ML-r²SCAN+rVV10 predicts that SiSe2(100) on a Sr2ZnN2(001) substrate has a potential step due to the interface dipole of 2.00 eV.